Learned estimates of DFT results for possibly hypothetical materials (not first-principles results).

When Mg6In5Bi (Immm) is calculated with ML-r²SCAN, the ωp is 7.8 eV. We ran ML-HSE06 on BaCu2As2S6 (Pc) and found that its high-frequency dielectric constant ε∞ is 6.3. When amorphous Zr49Nb31Ta20 oxide is calculated with ML-r2SCAN+rVV10 (remark: a learned potential made the glass), the formation energy is -3.3 eV/atom. We ran ML-r²SCAN on a crystalline MoNbN2/Al2O3 gate stack (remark: a learned potential made the glass) and found that its ideal work of separation with unrelaxed surfaces is 1.6 J m-2. We ran ML-r2SCAN+rVV10 on Ti2Pd3Pb10O5 (titanium palladium lead oxide) (C2/m, No. 12) and found that its estimated energy gap is 0.0 eV. We ran ML-r2SCAN+rVV10 on the (011) face of Pd33Se4 (palladium selenide) (Amm2, No. 38) and found that its surface energy is 1.6 J m-2. When a BaSi contact on AlGaN2(0001) is calculated with ML-r2SCAN with HSE06 band edges (remark: this method failed a lab check), the electron injection barrier is 0.7 eV. When interstitial Sc in RbScTe2 (R-3m) (in the growth that favours it most) is calculated with ML-r2SCAN+rVV10 with HSE06 band edges (remark: further charges may be stable), the ΔHf (EF = E_VBM + Eg/2) is 1.4 eV. We ran ML-r2SCAN+rVV10 with HSE06 band edges on the LaCd(100)/PdF4(110) contact (remark: this method failed a lab check) and found that its electron injection barrier is 0.7 eV. When MgTi2(P2O6)2 (C2) is calculated with ML-r²SCAN, the estimated energy gap is 0.9 eV. When Fe2NdO8SmZn2 (P-4m2, No. 115) is calculated with ML-r2SCANh, the static k value is 23. We ran ML-r²SCAN on amorphous Y60Si36Sr4 oxynitride with 12% N (remark: a learned potential made the glass) and found that its estimated Eg (with band tails) is 3.7 eV. When NiAu2S4 (nickel gold sulfide) (I4/mmm, No. 139) is calculated with ML-r2SCAN+U, the shear modulus of elasticity is 19 GPa. When the (102) face of La4SnAs2 (lanthanum tin arsenide) (I-42d, No. 122) is calculated with ML-r²SCAN, the work function is 3.0 eV. When Mg24Zn5Ga9Co4 intermetallic (I4/mmm, No. 139) is calculated with ML-r²SCAN, the estimated energy gap is 0.0 eV. We ran ML-r²SCAN on Hf6TeTi8V8Zr (P4_2/nnm, No. 134) and found that its bulk modulus B0 is 102 GPa. We ran ML-r2SCAN+rVV10 on PbZrO3(001) on top of NdNbO4(110) (remark: this method failed a lab check) and found that its work of interfacial separation is 1.7 J m-2. When β-Al0.75Ga1.25O3/β-Al1.25In0.5Ga0.25O3 on β-Al1.5Ga0.5O3(−201) is calculated with an ML model of a dielectric-dependent hybrid + SOC (remark: this method failed a lab check), the CBO (second layer relative to the first layer) is -0.1 eV. We ran ML-r²SCAN on a dilute Hf solute in Ir (Fm-3m) and found that its solution energy relative to the elemental solute is -2.5 eV. When O5SbTa (P2_1/m, No. 11) is calculated with ML-GW (G0W0@r2SCAN), the estimated energy gap is 4.7 eV. When Y on Zn's site in RbZn2(BO3)Cl2 (R32) is calculated with ML-DD-RSH-CAM (remark: further charges may be stable), the (1-/0) thermodynamic transition level above the valence band edge is 7.6 eV. We ran ML-r²SCAN on TaNiRuPt intermetallic (Pmmm, No. 47) and found that its bulk modulus B0 is 277 GPa. When PtSn on amorphous SiO2 is calculated with ML-r²SCAN (remark: a learned potential made the glass), the ideal work of separation with unrelaxed surfaces is 0.1 J m-2. We ran ML-r²SCAN on Ho3S4 (I-43d) and found that its E_f is -2.3 eV/atom.